Task: estimate the ML-r2SCAN+U result for Nd2FePtO6 (P-1, #2).
Answer: CBM effective mass 2.1 m_e

Q: What does ML-r2SCAN+rVV10 give for Cs4BeZnSn2Se8 (P321)?
A: The CBM effective mass is 0.4 m_e.

Q: What does ML-r2SCAN+rVV10 give for KLiRuCl6 (P-31c)?
A: The CBM effective mass is 19 m_e.

Q: What does ML-r2SCAN+rVV10 give for Na6BeCl8 (Fm-3m, #225)?
A: The CBM effective mass is 0.5 m_e.

Q: What does ML-r2SCAN+rVV10 give for K2Li3Y4Sc2AgS12 (P21/c, #14)?
A: The CBM effective mass is 1.0 m_e.

Q: What does ML-r2SCAN+U+rVV10 give for Li2CeMnCl8 (P312, #149)?
A: The CBM effective mass is 27 m_e.

Q: What does ML-r2SCAN+U give for Ca2PdMoO6 (P21/c)?
A: The CBM effective mass is 1.5 m_e.

Task: estimate the ML-r2SCAN+rVV10 result for K2As2Se6 (Immm, #71).
Answer: CBM effective mass 0.5 m_e

Q: What does ML-DFT (r2SCAN) give for Cu2GaKO4 (I-42m, #121)?
A: The CBM effective mass is 2.5 m_e.

Task: estimate the ML-r2SCAN+rVV10 result for Cs3RbCa2Cd2Br12 (C2/m, #12).
Answer: CBM effective mass 0.5 m_e

Q: What does ML-r2SCAN+U give for lithium cobalt oxide (Pna21, #33)?
A: The CBM effective mass is 10 m_e.

Q: What does ML-r2SCAN+rVV10 give for MgZnF4 (P-1, #2)?
A: The CBM effective mass is 0.5 m_e.

Task: estimate the ML-DFT (r2SCAN) result for NaBaNd(BO3)2 (R-3).
Answer: CBM effective mass 0.6 m_e

Task: estimate the ML-DFT (r2SCAN) result for CuAl5O8 (F-43m, #216).
Answer: CBM effective mass 0.4 m_e

Task: estimate the ML-DFT (r2SCAN) result for Be3BH2NO4 (C2/m, #12).
Answer: CBM effective mass 0.6 m_e

Q: What does ML-r2SCAN+rVV10 give for KRbYb2Bi2 (P4mm, #99)?
A: The CBM effective mass is 0.5 m_e.

Task: estimate the ML-r2SCAN+rVV10 result for Rb4HCl2F (P2/m, #10).
Answer: CBM effective mass 0.8 m_e

Q: What does ML-r2SCAN+U give for GeAl2O4 (Fd-3m)?
A: The CBM effective mass is 1.0 m_e.

Q: What does ML-DFT (r2SCAN) give for Cs3RbAu4 (P-1)?
A: The CBM effective mass is 0.4 m_e.

Task: estimate the ML-DFT (r2SCAN) result for Rb2Li2ZrS4 (C2/m, #12).
Answer: CBM effective mass 0.7 m_e

Q: What does ML-DFT (r2SCAN) give for Mn4Al4SiGe3O20 (P-1, #2)?
A: The CBM effective mass is 7 m_e.

Q: What does ML-r2SCAN+rVV10 give for Si3Se2SF24 (P21/c)?
A: The CBM effective mass is 21 m_e.

Task: estimate the ML-r2SCAN+rVV10 result for RbMg2Cd2Sb3 (Pmmm, #47).
Answer: CBM effective mass 0.21 m_e

Task: estimate the ML-DFT (r2SCAN) result for tribarium tungstate (P4/ncc, #130).
Answer: CBM effective mass 1.0 m_e